The (10-11) surface plane of Ag$_2$NiS$_6$Ti$_2$ [P-31m] was studied in ML-r2SCAN meta-GGA, where its VBM depth below vacuum equals 5.83 eV. The (10-17) surface of Cs3Mg2Cd26Bi2HSe32 [R-3m] was studied in ML-r2SCAN meta-GGA, where its VBM depth below vacuum equals 5.13 eV. Within ML-r2SCAN meta-GGA, the (2 0 -1) surface plane of As$_7$Ba$_2$I [P1] is found to have a VBM depth below vacuum of 4.49 eV. Within ML-r2SCAN meta-GGA, the (1 1 0) surface plane of AlBe$_2$LiSe$_4$ [I-4] is found to have a VBM depth below vacuum of 6.21 eV. The (0 0 1) surface plane of Cs$_{12}$I$_9$S$_3$Sc [Pmmn] was studied in ML-r²SCAN+rVV10, where its VBM depth below vacuum equals 3.81 eV. Within ML-r2SCAN meta-GGA, the (010) surface of AgGeOP [Pmc21] is found to have a VBM depth below vacuum of 5.35 eV. Within ML-GGA-PBEsol, the (0 0 1) surface plane of Dy$_4$Gd$_6$O$_{25}$Si$_5$ [C2/c] (remark: 4f levels left out) is found to have a VBM depth below vacuum of 5.53 eV. Within ML-r²SCAN+rVV10, the (01-12) surface plane of Br$_{18}$Cs$_6$In$_5$Rb [R3c] is found to have a VBM depth below vacuum of 5.53 eV.